| Formula | Method | Remark | Formation energy [eV/atom] |
|---|---|---|---|
| a-Ba0.62Zr0.38O1.38 | ML-r2SCAN+rVV10 | a learned potential made the glass | -3.33 |
| amorphous Ba64Si36 | ML-r2SCAN | a learned potential made the glass | -0.35 |